Predictions of a model fitted to DFT:

With ML-r2SCAN+rVV10, we obtain for Pb2CdBa2 (Cmc21) a predicted band gap of 0.0 eV. With ML-r²SCAN, we obtain for a (10-11)-oriented surface of TiZn2GeO6 (R3) a surface energy γ of 1.2 J/m2. Calculations on amorphous 54Y2O3-23Al2O3-23SiO2 (mol%) with an ML model of a learned potential yield a mass per unit volume of 4.3 g/cm³. Calculations on a (210)-oriented surface of TiCsP2O7 (P21/c) with ML-r²SCAN yield a surface energy γ of 0.7 J/m2. With ML-HSE06+SOC, we obtain for InGaAs (In content 62.5%)/InAlAs (In content 50%) grown on InP(001) (remark: this method failed a lab check) a valence band lineup (In0.625Ga0.375As measured from In0.5Al0.5As) of 0.3 eV. Calculations on a (01-11)-oriented surface of LaK3As2 (P-3m1) (from the bulk band edges) with ML-HSE yield a VBM depth below vacuum of 2.5 eV. Calculations on a (10-1)-oriented surface of TiCa4N4 (P-1) with ML-r²SCAN yield a surface energy γ of 1.2 J/m2. With ML-r2SCAN+rVV10, we obtain for I4/mmm Rb2CaH4(001)/Pnma Ca3SiO(110) (remark: this method failed a lab check) a separation work of 0.5 J/m2. Calculations on SnTi4GeC2 (P-6m2) with ML-r²SCAN yield a predicted band gap of 0.0 eV. With ML-HSE, we obtain for Al incorporated on the Si sublattice in HgCu2SiS4 (I-42m) (remark: further charges may be stable) a (0/+) level relative to the valence band maximum of 0.0 eV. Calculations on the O vacancy in Li3NaSiO4 (P21/m) with ML-r2SCAN with HSE06 band edges (remark: further charges may be stable) yield a (0/+) level relative to the valence band maximum of 3.1 eV. Calculations on a (01-12)-oriented surface of V2MgCaO4 (R-3m) with ML-r2SCAN+U+rVV10 yield a VBM depth below vacuum of 2.3 eV.